Estimates from a network trained on simulations for real and hypothetical materials (not simulated directly)

Compound, Space group, Theory, Result
triclinic Ta₃Sb₂As₅O₂₅, P1, ML-r2SCAN meta-GGA, ΔHf -1.85 eV per atom
rhombohedral Mg₂Au₉As, R3m, ML-r2SCAN meta-GGA, plasma frequency 4.46 eV